Estimates, from a fitted model

# ML-estimated formation enthalpy per atom [eV/at.]; ML-estimated thermal conductivity [W/(m K)]; ML-estimated rigidity modulus [GPa]; ML-estimated volume per atom [Å³/atom]
CuIn = -0.07 78 33.1 17.74
ClK$_{3}$N$_{17}$Zr$_{6}$ (C2/c, monoclinic) = -1.0 3.7 37.9 15.70
Pr3O4Br (Cmcm) = -3.6 2.8 40.7 18.23
AsF$_{3}$ (R-3c, rhombohedral) = -2.2 1.2 6.7 16.52
CNi$_{2}$Zr = -0.56 16 80 12.03
AlHo$_{3}$O$_{6}$ = -3.8 4.0 76 13.05
Au6N = 0.37 17 21.2 17.43
F$_{5}$Sb = -2.3 2.6 14.5 15.06